Estimates for ideal, clean interfaces

Fe3O4(100) grown on RuAl(100) was studied in ML-r²SCAN+rVV10, where its work of separation W_sep equals 4.27 J/m².
Within ML-r²SCAN+rVV10, Pd20Te7(11-20) grown on As(0001) is found to have a work of separation W_sep of 1.09 J/m².
Within ML-r²SCAN+rVV10, Cd(10-10) grown on Ir3Si4(100) is found to have a work of separation W_sep of 1.95 J/m².
Au(001) deposited on Al-ended V2AlC(0001) was studied in ML-r²SCAN+rVV10 (remark: this method has passed no lab check, and failed one on pairs that react), where its work of separation W_sep equals 3.2 J/m².
Within ML-r²SCAN+rVV10, Fm-3m Ag(111) on Fm-3m K2SnCl6(110) (remark: this method failed a lab check: work of separation) is found to have a work of separation W_sep of 0.3 J/m².
Within ML-r²SCAN+rVV10, CuAl(001) grown on NdMg2(100) is found to have a work of separation W_sep of 2.75 J/m².
CuAl2(110) grown on ZnO2H2(010) was studied in ML-r²SCAN+rVV10 (remark: this method failed a lab check: work of separation), where its work of separation W_sep equals 1.72 J/m².
Within ML-r²SCAN+rVV10, RbHoO2(10-14) grown on KCl(110) is found to have a work of separation W_sep of 0.41 J/m².
Within ML-r²SCAN+rVV10, KO(010) grown on K2O(110) is found to have a work of separation W_sep of 0.58 J/m².
Ni2In3(0001) grown on Nb3Sn(100) was studied in ML-r²SCAN+rVV10, where its work of separation W_sep equals 2.86 J/m².
Within ML-r²SCAN+rVV10, Pm-3m Ni3Si(110) on I4/mmm In(101) is found to have a work of separation W_sep of 3.14 J/m².
Xe(110) grown on Si2CN4(100) was studied in ML-r²SCAN+rVV10, where its work of separation W_sep equals 0.19 J/m².
LiPb(10-11) grown on CaHI(001) was studied in ML-r²SCAN+rVV10 (remark: this method failed a lab check: work of separation), where its work of separation W_sep equals 0.31 J/m².
Within ML-r²SCAN+rVV10, Ta2B(001) grown on perovskite CaSnO3(010) (remark: this method failed a lab check: work of separation) is found to have a work of separation W_sep of 4.11 J/m².
AgCd2GaS4(100) grown on NaHoS2(0001) was studied in ML-r²SCAN+rVV10, where its work of separation W_sep equals 0.51 J/m².
Within ML-r²SCAN+rVV10, LaMg3(110) grown on cubic CdSe(110) (remark: this method failed a lab check: work of separation) is found to have a work of separation W_sep of 1.37 J/m².